Machine-learning estimates, not calculations

When a Ca3GeO(121)/SnO2(100) junction is calculated with ML-estimated r2SCAN+rVV10, the ideal work of separation is 1.94 J m-2.

When Pm-3n Mo3Si(110) on R-3m PdCoO2(01-12) is calculated with ML-estimated r2SCAN+rVV10, the ideal work of separation is 3.22 J m-2.

When a WB2(0001)/Cs2S3(110) junction is calculated with ML-estimated r2SCAN+rVV10 (remark: this method failed a lab check: work of separation), the ideal work of separation is 1.46 J m-2.

We ran ML-estimated r2SCAN+rVV10 on a TiAl(001)/Ca(111) junction and found that its ideal work of separation is 1.92 J m-2.

We ran ML-estimated r2SCAN+rVV10 on a GaSb(110)/LaInO3(001) junction and found that its ideal work of separation is 1.3 J m-2.

We ran ML-estimated r2SCAN+rVV10 on a PdCoO2(01-12)/RbBr(110) junction (remark: this method failed a lab check: work of separation) and found that its ideal work of separation is 0.45 J m-2.

When Fm-3m HfB12(111) on P4/mmm CoPt(101) is calculated with ML-estimated r2SCAN+rVV10, the ideal work of separation is 4.95 J m-2.

We ran ML-estimated r2SCAN+rVV10 on an ErMg(111)/ZrSi(010) junction and found that its ideal work of separation is 2.57 J m-2.

When a TiS2(0001)/CaPtF6(01-12) junction is calculated with ML-estimated r2SCAN+rVV10, the ideal work of separation is 0.21 J m-2.

When a V3Sb(100)/TaAs(001) junction is calculated with ML-estimated r2SCAN+rVV10, the ideal work of separation is 5.13 J m-2.

We ran ML-estimated r2SCAN+rVV10 on a CsCuO(010)/RbAlF4(100) junction and found that its ideal work of separation is 0.62 J m-2.

When a ScNi2(110)/Ti5Se4(100) junction is calculated with ML-estimated r2SCAN+rVV10, the ideal work of separation is 1.89 J m-2.

When I4122 CdAs2(100) on Fm-3m PbF2(111) is calculated with ML-estimated r2SCAN+rVV10, the ideal work of separation is 0.41 J m-2.

When the interface between Rh(001) and rutile-type MgF2(100) is calculated with ML-estimated r2SCAN+rVV10 (remark: this method failed a lab check: a work of adhesion's change between two substrates), the ideal work of separation is 0.56 J m-2.

When a Lu(0001)/Cu2O(110) junction is calculated with ML-estimated r2SCAN+rVV10 (remark: this method failed a lab check: work of separation), the ideal work of separation is 3.35 J m-2.

We ran ML-estimated r2SCAN+rVV10 on a Sr(0001)/trigonal GeO2(10-10) junction (remark: this method failed a lab check: work of separation) and found that its ideal work of separation is 3.83 J m-2.

When a LaH2(111)/MgCl2(0001) junction is calculated with ML-estimated r2SCAN+rVV10 (remark: this method failed a lab check: work of separation), the ideal work of separation is 0.25 J m-2.

We ran ML-estimated r2SCAN+rVV10 on Fd-3m YIr2(100) on P63/mmc Sm(0001) and found that its ideal work of separation is 3.56 J m-2.

When the interface between Pb(111) and TaN-terminated ε-Fe2N-type Ta2N(11−21) is calculated with ML-estimated r2SCAN+rVV10 (remark: this method has passed no lab check, and failed one on pairs that react), the ideal work of separation is 1.96 J m-2.

We ran ML-estimated r2SCAN+rVV10 on Pm-3m NbO(100) on R32 Ni3S2(10-11) and found that its ideal work of separation is 2.87 J m-2.

When a Li2S(110)/NaCl(110) junction is calculated with ML-estimated r2SCAN+rVV10, the ideal work of separation is 0.78 J m-2.

We ran ML-estimated r2SCAN+rVV10 on the interface between Pb(001) and N-terminated ε-Fe2N-type Ta2N(−12−11) (remark: this method has passed no lab check, and failed one on pairs that react) and found that its ideal work of separation is 1.49 J m-2.

We ran ML-estimated r2SCAN+rVV10 on a hexagonal ZnS(0001)A/ThO2(111) junction and found that its ideal work of separation is 0.31 J m-2.

We ran ML-estimated r2SCAN+rVV10 on P-6m2 NbN(10-12) on P63/mmc MnSb(10-10) and found that its ideal work of separation is 2.87 J m-2.